Surrogate-model predictions for real and hypothetical materials

Within ML-r2SCAN with HSE06's shift, amorphous S40Te29Ge17Si14 (remark: a learned potential made the glass; this method failed a lab check) is found to have an estimated optical band gap Eg from the Tauc plot of 0.99 eV. Ra3Ti2O5F4 in I4/mmm was studied in ML-HSE06, where its high-frequency dielectric constant equals 3.79. monolayer BiOCl in contact with Mo(111) was studied in ML-r2SCAN+rVV10 with HSE06 band edges (remark: this method failed a lab check), where its Schottky barrier height for electrons equals -0.55 eV. the CuZn(110)/SrO-terminated SrTiO3(001) interface was studied in ML-r2SCAN+rVV10 (remark: this method failed a lab check), where its W_sep equals 0.81 J/m^2. Within ML-r2SCAN+rVV10, monoclinic calcium thiogallate (CaGa2S4) in Pm is found to have an electron band mass of 0.42 m₀. Within ML-r2SCAN with HSE06 band edges, antisite niobium on the gadolinium sublattice in triclinic Nb3Gd3Ge2Se2O14 in P-1 (remark: further charges may be stable) is found to have an acceptor ionization energy (0/-1) of 2.08 eV. Strontium incorporated on the silver sublattice in tetragonal AlZn2AgS4 in I-42m was studied in ML-r2SCAN with HSE06 band edges (remark: further charges may be stable), where its (+1/0) charge transition level above the VBM equals 3.09 eV. ZnGa2Se4(001) with a trigonal SiO2(10-10) overlayer, coincidence cell 2 was studied in ML-r2SCAN+rVV10 with HSE06 band edges, where its valence-band edge of SiO2 above that of ZnGa2Se4 equals -2.92 eV. K3InAs3P7O24 in P-1 was studied in ML-PBE0 (remark: without LO-TO splitting), where its highest phonon wavenumber at q = 0 (without LO–TO splitting) equals 1337 cm-1. Within ML-r2SCAN, the (11-21) hexagonal Pt2Cu2GaAlHf2 surface in P63/mmc is found to have a work function φ of 4.27 eV. Within ML-r2SCAN with HSE06's shift, amorphous Al71Si12Lu10B7 oxide (remark: a learned potential made the glass; this method failed a lab check) is found to have an estimated optical band gap Eg from the Tauc plot of 5.93 eV. Within ML-HSE06, MgPtTeO6 in P-31c is found to have a high-frequency dielectric constant of 4.27. the NiAl(110)/Sr-terminated SrZrO3(010) interface was studied in ML-r2SCAN+rVV10 (remark: this method failed a lab check), where its W_sep equals 1.14 J/m^2. orthorhombic MoW2B3 in Imm2 was studied in ML-r2SCAN, where its ρ(300 K) equals 16.0 μΩ cm. the (105) tetragonal PbGe2O2 surface in I4/mmm was studied in ML-PBEsol, where its work function φ equals 4.05 eV. In2GaP3 in I-4m2 was studied in ML-GW (G₀W₀@r2SCAN), where its estimated band-gap energy equals 1.66 eV. monoclinic Ag2MoHf2 in C2/m was studied in ML-r2SCAN, where its unscreened plasma frequency equals 3.71 eV. orthorhombic Ti2NiCdO7 in Cmcm was studied in ML-r2SCAN, where its estimated band-gap energy equals 0.58 eV. Within ML-r2SCAN+rVV10, SrTiN2 in P21 is found to have an estimated band-gap energy of 1.89 eV. Within ML-r2SCAN+rVV10, tetragonal Sn3SiO8 in I-4m2 is found to have a G-modulus of 64 GPa. Within ML-r2SCAN, the (001) tetragonal Mg3La2Ba surface in P4/mmm is found to have a work function φ of 2.12 eV. Within an ML model of the study of adsorption in HSE06+D4 (starting from r2SCAN's structures), the (111) cubic Zn3Ni20B6 surface in Fm-3m is found to have an adsorption energy of chlorine from HSE06 with the D4 dispersion correction of -1.69 eV. Within an ML model of the study of a defect (r2SCAN, against HSE06's band edges), a zinc interstitial in triclinic VCuSr2O4 in P1 (remark: further charges may be stable) is found to have an energy of formation of the defect with the Fermi energy at the gap centre, in the growth limit that favours it of 3.09 eV. amorphous Ga51Bi49 oxide was studied in ML-r2SCAN+rVV10 (remark: a learned potential made the glass), where its material density equals 7.05 g/cm^3.